GaNbMnO6 (space group Cm); ML-r2SCAN+U shifted to the HSE06 gap; threshold energy for direct absorption of 1 per micrometer 3.3 eV
CuCoF3 (space group Pmma); ML-r2SCAN+rVV10 shifted to the HSE06 gap; threshold energy for direct absorption of 1 per micrometer 3.1 eV
Ca8As5F (space group I-4); ML-r2SCAN shifted to the HSE06 gap; threshold energy for direct absorption of 1 per micrometer 2.1 eV
Rb2SBr6 (space group Fm-3m); ML-r2SCAN+rVV10 shifted to the HSE06 gap; threshold energy for direct absorption of 1 per micrometer 2.4 eV
AlCdAgTe3 (space group Pm); ML-r2SCAN+rVV10 shifted to the HSE06 gap; threshold energy for direct absorption of 1 per micrometer 1.5 eV
CeSbS3 (space group Pnma); ML-r2SCAN+rVV10 shifted to the HSE06 gap; threshold energy for direct absorption of 1 per micrometer 2.0 eV
InMg2KO4 (space group P2/m); ML-r2SCAN+rVV10 shifted to the HSE06 gap; threshold energy for direct absorption of 1 per micrometer 4.7 eV
TiNiLa2O6 (space group P2_1/m); ML-r2SCAN+U shifted to the HSE06 gap; threshold energy for direct absorption of 1 per micrometer 4.3 eV
Li8Te3Pt4O21 (space group Pbcn); ML-r2SCAN shifted to the HSE06 gap; threshold energy for direct absorption of 1 per micrometer 3.9 eV
C6H10N2Pd4 (space group Pna21); ML-r2SCAN+rVV10 shifted to the HSE06 gap; threshold energy for direct absorption of 1 per micrometer 2.6 eV
NbGd3Sr6Te2Cl4O15 (space group P2_1); ML-r2SCAN shifted to the HSE06 gap; threshold energy for direct absorption of 1 per micrometer 4.7 eV
YBi2Rb3Se6 (space group C2/m); ML-r2SCAN+rVV10 shifted to the HSE06 gap; threshold energy for direct absorption of 1 per micrometer 2.9 eV
RbAuInS3 (space group P-1); ML-r2SCAN+rVV10 shifted to the HSE06 gap; threshold energy for direct absorption of 1 per micrometer 1.9 eV
SrPd(BO3)2 (space group R-3); ML-r2SCAN shifted to the HSE06 gap; threshold energy for direct absorption of 1 per micrometer 3.4 eV
AuAgCuNa2KAs2 (space group P-1); ML-r2SCAN shifted to the HSE06 gap + spin-orbit coupling; threshold energy for direct absorption of 1 per micrometer 1.1 eV
C16H10N2OP (space group P-1); ML-r2SCAN+rVV10 shifted to the HSE06 gap; threshold energy for direct absorption of 1 per micrometer 2.8 eV
Sr4PuNb2O9 (space group R3); ML-r2SCAN shifted to the HSE06 gap; threshold energy for direct absorption of 1 per micrometer 1.3 eV
W2U11K8Na2O44 (space group P-1); ML-r2SCAN shifted to the HSE06 gap; threshold energy for direct absorption of 1 per micrometer 3.8 eV
Pu3BaCs2O12 (space group P-1); ML-r2SCAN+U shifted to the HSE06 gap; threshold energy for direct absorption of 1 per micrometer 2.6 eV
Hf12H20N12K2NiO18 (space group P-1); ML-r2SCAN+rVV10 shifted to the HSE06 gap; threshold energy for direct absorption of 1 per micrometer 4.4 eV
ZnTl2RbCl5 (space group I4/mcm); ML-r2SCAN+rVV10 shifted to the HSE06 gap; threshold energy for direct absorption of 1 per micrometer 4.4 eV
TcPbBr6 (space group C2/c); ML-r2SCAN+rVV10 shifted to the HSE06 gap; threshold energy for direct absorption of 1 per micrometer 2.3 eV
NiSr2Br6 (space group C2/m); ML-r2SCAN+U+rVV10 shifted to the HSE06 gap; threshold energy for direct absorption of 1 per micrometer 3.7 eV
C20H10O18Bi2 (space group P-1); ML-r2SCAN+rVV10 shifted to the HSE06 gap; threshold energy for direct absorption of 1 per micrometer 3.9 eV
C2H8I2CuN4 (space group C2/c); ML-r2SCAN+rVV10 shifted to the HSE06 gap; threshold energy for direct absorption of 1 per micrometer 2.4 eV
NbBi3O7 (space group C222_1); ML-r2SCAN+rVV10 shifted to the HSE06 gap; threshold energy for direct absorption of 1 per micrometer 3.4 eV
Ge17As18 (space group P2_1); ML-r2SCAN shifted to the HSE06 gap; threshold energy for direct absorption of 1 per micrometer 1.4 eV
Pr2CCl2 (space group P1); ML-r2SCAN shifted to the HSE06 gap; threshold energy for direct absorption of 1 per micrometer 1.2 eV
C15H12BrClN2O4 (space group P1); ML-r2SCAN+rVV10 shifted to the HSE06 gap; threshold energy for direct absorption of 1 per micrometer 3.7 eV
V2GaFeO8 (space group P-1); ML-r2SCAN+U shifted to the HSE06 gap; threshold energy for direct absorption of 1 per micrometer 3.7 eV
Rb3AsSe4 (space group Pnma); ML-r2SCAN+rVV10 shifted to the HSE06 gap; threshold energy for direct absorption of 1 per micrometer 2.5 eV
Sn2B2As2SeS7 (space group C222); ML-r2SCAN+rVV10 shifted to the HSE06 gap; threshold energy for direct absorption of 1 per micrometer 2.0 eV